# Properties predicted by machine learning for known or invented materials (not calculations)

According to ML-HSE, monoclinic VSb7N8O16F48 [P2_1/m] has an estimated band gap of 5.0 eV.

According to ML-r²SCAN, trigonal Na2ZrN2 [P-3m1] has a formation energy of -0.8 eV per atom.

According to ML-r²SCAN, trigonal LiLaGaVN4 [P3_1] has a shear modulus of 63 GPa.

At the ML-r²SCAN level, SrCaTi2O6 [Pmc21] (remark: without LO-TO splitting) shows a highest zone-center phonon frequency of 826 cm⁻¹.